Approximate values: calculated results with some random noise added.

We report the approximate r2SCAN+rVV10 work of separation for hexagonal Pm(0001) on a monoclinic Ba2Bi2O5(100) substrate (remark: this method failed a lab check: work of separation) as about 2.4 J/m^2.
We report the approximate r2SCAN+rVV10 work of separation for Cr(110) on TiAl-ended Ti3AlN(111) (antiperovskite structure) as about 4.3 J/m^2.
The approximate r2SCAN+rVV10 functional places the work of separation for I4/mmm In(101) on Fm-3m CaS(100) (remark: this method failed a lab check: work of separation) at 0.85 J/m^2.
Entry for orthorhombic CaAg(001) on a tetragonal CuInSe2(110) substrate (remark: this method failed a lab check: work of separation): approximate r2SCAN+rVV10 work of separation = about 1.19 J/m^2.
For Th3P4-type Th3Sb4(110) on a cubic CuBr(110) substrate, the work of separation at the approximate r2SCAN+rVV10 level of theory is about 1.3 J/m^2.
The approximate r2SCAN+rVV10 functional places the work of separation for P63/mmc NbSe2(0001) on R-3m RbSmS2(10-14) (remark: this method failed a lab check: work of separation) at about 0.82 J/m^2.
